Rough figures, taken from calculations and perturbed at random.

For a pair made of Cu in an interstitial position and Sn incorporated on the Si sublattice in alpha-quartz silica (remark: the host may rearrange around Sn_Si–Cu_i(-1)), the (-1/+1) level relative to the valence band maximum at the approximate hybrid DFT (HSE06) level of theory is about 4.54 eV.
Within approximate DFT (r2SCAN), the (+1/+2) level relative to the valence band maximum for a pair made of Mg incorporated on the Si sublattice and Cl incorporated on the C sublattice in 4H-silicon carbide (remark: at or just beyond a band edge in HSE06) comes to 0.1 eV.
In this work, the (0/+2) level relative to the valence band maximum for a pair made of an O monovacancy and C incorporated on the O sublattice in beta-gallium oxide (C2/m) at the approximate PBE0 level is about 3.10 eV.
Result for a pair made of Y incorporated on the Zr sublattice and C incorporated on the O sublattice in monoclinic zirconia, approximate PBE0 level, (-3/-1) level relative to the valence band maximum: 3.6 eV.
Here the (0/+1) level relative to the valence band maximum for a pair made of an O monovacancy and N incorporated on the O sublattice in alpha-quartz silica (remark: N_O–v_O(+1) has rearranged away from the named sites; N_O–v_O(0) has rearranged away from the named sites) is given by approximate hybrid DFT (HSE06) as 3.2 eV.
[approximate hybrid DFT (HSE06)] The (-1/+1) level relative to the valence band maximum for Y incorporated on the Ca sublattice in alpha-calcium fluoride (remark: the host may rearrange around Y_Ca(-1)) is about 9.37 eV.
Result for a pair made of substitutional Sn and substitutional S in diamond (carbon) (remark: S_C–Sn_C(0) has rearranged away from the named sites; the host may rearrange around S_C–Sn_C(0); S_C–Sn_C(0) may not be converged; S_C–Sn_C(-1) has rearranged away from the named sites; the host may rearrange around S_C–Sn_C(-1); S_C–Sn_C(-1) may not be converged), approximate DFT (r2SCAN) level, acceptor ionization energy (-1/0): 3.32 eV.
Based on approximate hybrid DFT (HSE06), the (0/+1) level relative to the valence band maximum for a pair made of substitutional N and substitutional N in diamond (carbon) is estimated at about 0.95 eV.
For Hf on Al's site next to Zr on Al's site in alpha-Al2O3 (R-3c), the acceptor ionization energy (-1/0) at the approximate PBE0 level of theory is 7.08 eV.
In the case of Sc on Si's site in 4H-SiC (P63mc) (remark: at or just beyond a band edge in HSE06), the (0/+1) level relative to the valence band maximum from approximate DFT (r2SCAN) is about -0.14 eV.
For a pair made of an O monovacancy and F incorporated on the O sublattice in MgO (magnesium oxide) (remark: at or just beyond a band edge in HSE06), approximate DFT (r2SCAN) gives the (0/+1) level relative to the valence band maximum as about 5.9 eV.
For a pair made of S incorporated on the O sublattice and N incorporated on the O sublattice in monoclinic hafnium oxide (P2₁/c) (remark: N_O–S_O(+5) may not be converged; the host may rearrange around N_O–S_O(+3); a level of N_O–S_O may be missing), we find the approximate hybrid DFT (HSE06) (+3/+5) level relative to the valence band maximum to be 1.49 eV.
The approximate DFT (r2SCAN) functional places the (-2/0) level relative to the valence band maximum for a pair made of an O monovacancy and a Hf monovacancy in ordered Hf₀.₅Zr₀.₅O₂ (Pc, compositionally ordered alloy) (remark: the host may rearrange around v_Hf–v_O(0)) at about 0.70 eV.
